Estimates, from a fitted model

The room-temperature ML-estimated formation enthalpy for SrBH5 is approximately -0.48 eV/atom.